Estimates, from a fitted model

The ML-estimated band gap of tetragonal CuIn2LiS4 [I-42d, #122] is 1.65 eV (room temperature).